Estimated by a model fitted to DFT

{"formula": "tetragonal zirconium oxide", "sg": "P42/nmc, tetragonal", "case": "diffusion of interstitial Cr, doubly positive", "xc": "surrogate hybrid DFT (HSE06)", "migration barrier [eV]": 2.31}
{"formula": "polar orthorhombic hafnium dioxide", "sg": "Pca21, orthorhombic", "case": "V(Hf)-mediated Be(Hf) diffusion, net charge -6", "xc": "ML-estimated DFT (r2SCAN)", "migration barrier [eV]": 2.08}